Machine-learning estimates, not calculations

crystal  method  remark  work of separation (WoS) [J/m²]
hexagonal NbN(10-11)/Ta<sub>2</sub>AlC(0001) junction  ML-predicted r2SCAN+rVV10  -  4.6
Pm-3m NbIr3(110) on P63/mmc Hf(10-11)  ML-predicted r2SCAN+rVV10  -  6.2
PdCu<sub>3</sub>(100)/Al(100) junction  ML-predicted r2SCAN+rVV10  -  3.8
TlBr(100)/Si<sub>3</sub>Ge(210) [diamond structure (310)] junction  ML-predicted r2SCAN+rVV10  -  0.6
R-3m Bi(01-12) on I4/mcm Zr2Ni(211)  ML-predicted r2SCAN+rVV10  -  2.5
Ag<sub>2</sub>SO<sub>4</sub>(011)/TiCoSb(110) junction  ML-predicted r2SCAN+rVV10  -  1.9
Zr<sub>5</sub>Si<sub>3</sub>(0001)/Co<sub>2</sub>MnGa(111) junction  ML-predicted r2SCAN+rVV10  -  4.3
P21/m PbTi3O7(101) on P-6m2 GaSe(0001)  ML-predicted r2SCAN+rVV10  -  0.2
Co<sub>2</sub>FeAl(111)/Rh(100) junction  ML-predicted r2SCAN+rVV10  -  4.9
Ta<sub>5</sub>Si<sub>3</sub>(110)/CdZnTe<sub>2</sub>(100) [zincblende (110)] junction  ML-predicted r2SCAN+rVV10  this method failed a lab check: work of separation  2
Nb<sub>4</sub>N<sub>5</sub>(100)/ScGe(111) junction  ML-predicted r2SCAN+rVV10  -  1.9
MgAl<sub>2</sub>O<sub>4</sub>(111)/SiSe<sub>2</sub>(100) junction  ML-predicted r2SCAN+rVV10  -  0.6
Lu(0001)/Ti<sub>2</sub>O(01-11) junction  ML-predicted r2SCAN+rVV10  -  2.5
Cmcm ZrSi(001) on F-43m CuI(110)  ML-predicted r2SCAN+rVV10  this method failed a lab check: work of separation  1.3
YRh<sub>2</sub>(110)/MgPd(110) junction  ML-predicted r2SCAN+rVV10  -  2.8
Ho(0001)/ScGe(001) junction  ML-predicted r2SCAN+rVV10  -  2.4